Estimates for ideal, clean interfaces

Q: What does ML-r2SCAN+rVV10 give for cobalt disilicide (111) with a dihafnium silicide (101) overlayer?
A: The work of separation is 3.6 J/m2.

Q: What does ML-r2SCAN+rVV10 give for Sc₅Ge₃(10-10) with a Ni₃Sn₄(001) overlayer?
A: The work of separation is 2.5 J/m2.